triclinic Ag2Cd3O14P4 (space group P-1, No. 2) by ML-r²SCAN shifted to the HSE06 gap => n(0) 1.73
monoclinic Ag2Cl12HgMgZn2 (space group C2/c, No. 15), at 300 K by ML-r2SCAN => phonon thermal conductivity (κph) 0.66 W/mK
monoclinic AlGaPt2 (space group P2, No. 3) by ML-r2SCAN => B/G 2.55
monoclinic Ag4Ir3Ta (space group C2/m, No. 12) by ML-r2SCAN => imaginary part of the dielectric function at 633 nm 28.2